| compound | functional | remark | static relative permittivity εr |
|---|---|---|---|
| amorphous In75Zn16Sn9 oxide | ML-DFT-r2SCAN | a learned potential made the glass | 15.8 |
| a-SiC₀.₃₇₃N₀.₃₂₂ (ρ = 2.249 g/cm³) | ML-DFT-r2SCAN | a learned potential made the glass | 12.7 |
| a-SiBYON (25 at.% Si, 11.9 at.% B, 4.1 at.% Y, 28.9 at.% O and 30.1 at.% N) | ML-DFT-r2SCAN | a learned potential made the glass | 7.13 |
| a-S-Ti-Se-As (31 at.% Ti, 20 at.% Se and 16 at.% As, balance S) | ML-DFT-r2SCAN | a learned potential made the glass | 21.0 |
| amorphous Ba47N53 at 2.537 g/cm³ | ML-DFT-r2SCAN | a learned potential made the glass | 17.6 |
| amorphous In65Hf25S10 oxide | ML-DFT-r2SCAN | a learned potential made the glass | 15.9 |
| amorphous gallium aluminum tin oxide (Al/(Ga+Al+Sn) = 0.35, Sn/(Ga+Al+Sn) = 0.07) | ML-DFT-r2SCAN | a learned potential made the glass | 10.7 |
| amorphous tin aluminum germanium oxide (Al/(Sn+Al+Ge) = 0.18, Ge/(Sn+Al+Ge) = 0.12) | ML-DFT-r2SCAN | a learned potential made the glass | 13.2 |
| amorphous lanthanum tungsten zirconium oxide (W/(La+W+Zr) = 0.28, Zr/(La+W+Zr) = 0.08) | ML-DFT-r2SCAN | a learned potential made the glass | 20.5 |
| a-Si₀.₈₅₉N₀.₁₄₁:H (22 at.% H, ρ = 2.330 g/cm³) | ML-DFT-r2SCAN | a learned potential made the glass | 14.1 |
| a-S-Ge-Si (20 at.% Ge and 8 at.% Si, balance S) | ML-DFT-r2SCAN | a learned potential made the glass | 5.29 |
| amorphous As35Sb65 | ML-DFT-r2SCAN | a learned potential made the glass | 35.7 |